A fitted model's guesses for known or invented materials (not first-principles results)

* FeAl6(100)/cubic C(100) stack: ML-r2SCAN+rVV10 with HSE06 band edges (remark: this method failed a lab check) ΦBn 4.38 eV
* Fm-3m NbN(100) on I41/amd TiO2(112): ML-r2SCAN+rVV10 with HSE06 band edges (remark: this method failed a lab check) ΦBn 0.17 eV
* Ti2O(0001)/ZnTe(111)A stack, coincidence cell 2: ML-r2SCAN+rVV10 with HSE06 band edges (remark: this method failed a lab check) ΦBn 0.82 eV
* Ni2Si(001)/BaS3(001) stack, coincidence cell 2: ML-r2SCAN+rVV10 with HSE06 band edges (remark: this method failed a lab check) ΦBn 1.03 eV